Estimated by a model fitted to DFT

{"compound": "KF(100)/La3TaO7(001)", "method": "ML-predicted r2SCAN+rVV10", "work of separation [J/m²]": 0.8}
{"compound": "Pm-3m NdCd(110) on I41/amd WB(001)", "method": "ML-predicted r2SCAN+rVV10", "work of separation [J/m²]": 2.9}
{"compound": "Ni(001) on a TaSi2(10−11) (C40 structure) substrate", "method": "ML-predicted r2SCAN+rVV10", "remark": "this method has passed no lab check, and failed one on pairs that react", "work of separation [J/m²]": 4.7}
{"compound": "I4/mcm Hf2Si(101) on P42/mnm MgF2(100)", "method": "ML-predicted r2SCAN+rVV10", "remark": "this method failed a lab check: work of separation", "work of separation [J/m²]": 0.7}
{"compound": "ZnF2(100)/KBr(100)", "method": "ML-predicted r2SCAN+rVV10", "work of separation [J/m²]": 0.4}
{"compound": "Be(0001)/YbSi2(10-11)", "method": "ML-predicted r2SCAN+rVV10", "work of separation [J/m²]": 1.9}
{"compound": "NbSe2(0001)/W2C(101)", "method": "ML-predicted r2SCAN+rVV10", "work of separation [J/m²]": 2.5}
{"compound": "tetragonal MoO2(100)/hexagonal Co(0001)", "method": "ML-predicted r2SCAN+rVV10", "work of separation [J/m²]": 1.9}